Provenance: each value below was estimated by a machine-learned model emulating the named method, and none was calculated or measured. Some random noise has been added.

[estimated HSE06] The interstitial detachment energy (cost of moving the added interstitial far from the cluster, all species neutral) for a complex of one vacancy and three In on adjoining lattice sites in Si (Fd-3m) after capturing interstitial vanadium is 1.6 eV.
The incremental interstitial binding energy obtained with estimated HSE06 for a cluster of four Ga substituted next to a vacancy in Ge (Fd-3m) with one Li atom in an interstitial position attached (remark: all defects neutral) is 1.6 eV.
We consider germanium containing the Re_Ge substitutional defect and Li at a site normally held by Ge as nearest neighbours, for which the estimated HSE06 neutral binding energy (referenced to the two isolated neutral defects, positive if pairing is favoured) is 1.48 eV.
Next is one Ta atom in an interstitial position attached to a vacancy decorated with one P on adjacent substitutional sites in Si (Fd-3m), where estimated HSE06 puts the attachment energy (one extra neutral interstitial joining a neutral cluster, positive if bound) at 3.33 eV.
Within the estimated HSE06 approximation, the stepwise interstitial binding energy for H at an interstitial site trapped by the vacancy-centred C2V cluster in germanium (remark: all defects neutral) takes the value 3.5 eV.
For the first-neighbour pair formed by Hf on the Ge sublattice and Y substituting for Ge in Ge (Fd-3m), the estimated HSE06 complex binding energy (sum of the two neutral formation energies minus that of the neutral pair) is about 2.2 eV.
The estimated HSE06 value of the defect binding energy (pair and separate parts all uncharged, positive means bound) for B at a site normally held by Si and substitutional B on the Si site on neighbouring sites in SiGe (F-43m) is 0.2 eV.
